Estimated by a model fitted to DFT

Cmc21 Si2N2O(110) on Fm-3m NaF(100)
functional: ML-predicted r2SCAN+rVV10
work of separation (WoS): 0.86 J/m²